| Formula | Space group | Case | Method | Remark | Result |
|---|---|---|---|---|---|
| yttrium indium telluride YInTe | P-3m1 | (01-13) slab | ML-r²SCAN+rVV10 | - | surface energy 0.55 J/m² |
| amorphous Hf41Lu38Mn14Ta7 oxide | - | - | ML-r²SCAN with HSE06's shift | a learned potential made the glass; this method failed a lab check | predicted Tauc gap 4.19 eV |
| amorphous InSnZnOx (In:Sn:Zn = 49:28:23) | - | - | ML-r²SCAN+rVV10 | a learned potential made the glass | Young's modulus 111 GPa |
| LiGaSeS | Cc | - | ML-r²SCAN and PBEsol+U | - | static dielectric constant 8.2 |
| amorphous Ta0.68Ge0.2As0.12 | - | - | ML-DFT-r2SCAN | a learned potential made the glass | static dielectric constant 18.9 |
| interface of YGaO3 with CaxPb1−xSnO3 (x = 0.5), (001) orientation, at the in-plane lattice constant of LaSc0.75In0.25O3 | - | - | an ML model of a dielectric-dependent hybrid+SOC | this method failed a lab check | electron barrier from the first layer into the second -1.43 eV |
| Sc2I2Cl | C2/m | - | ML-r²SCAN and r²SCAN+rVV10 | - | static dielectric constant 9.4 |
| amorphous Ge0.46Sn0.35Ga0.19 | - | - | ML-r²SCAN with HSE06's shift | a learned potential made the glass; this method failed a lab check | predicted Tauc gap 0.32 eV |
| amorphous W0.58Zr0.23N0.19 | - | - | ML-DFT-r2SCAN | a learned potential made the glass | density 13.71 g/cm³ |
| double-layer NbPdTe5 | - | - | ML-r²SCAN+rVV10 | this method failed a lab check | work of separation 0.357 J/m² |
| gold cobalt germanide AuCoGe4 | I4/mcm | (001) slab | ML-DFT-r2SCAN | - | surface energy 0.73 J/m² |
| amorphous silicon titanium oxynitride (Si0.71Ti0.29O1.24N0.507) | - | - | ML-DFT-HSE06 | a learned potential made the glass | predicted gap with tail states 3.07 eV |